Estimates, from a fitted model

Columns: ML-estimated band gap energy [electron volts]; ML-estimated Debye temperature Θ_D [K]
Ba3HfLi8O24Ta6 = 4.4, 414
Li0.3SnCu1.7ZnS4 = 1.5, 306
Cl0.6I0.4O4Sb3 = 2.8, 214
S2TlV = 0.72, 217
As4H2Ni9O20 = 3.6, 490
Hg0.89Ni0.11S = 1.4, 151
rhombohedral Bi2CoSe4 (No. 166) = 0.37, 164
K2Gd2V0.1As1.9Se9 = 1.5, 173